Machine-learning estimates, not calculations

Im-3m Ta(111) on P-3m1 BaMg2Bi2(0001) by surrogate r2SCAN+rVV10 (remark: this method failed a lab check: work of separation) => work of separation 2.58 J/m²
R-3m CuAlO$_2$(01-12) with an Im-3 IrP$_3$(100) overlayer by surrogate r2SCAN+rVV10 => work of separation 0.62 J/m²
Fm-3m RbBr(100) with a P4$_1$32 Ta$_3$Al$_2$C(100) overlayer by surrogate r2SCAN+rVV10 (remark: this method failed a lab check: work of separation) => work of separation 0.77 J/m²
P-4m2 Si$_3$Ge(112) [diamond structure (110)] with a Fm-3m K$_2$O(110) overlayer by surrogate r2SCAN+rVV10 => work of separation 1.75 J/m²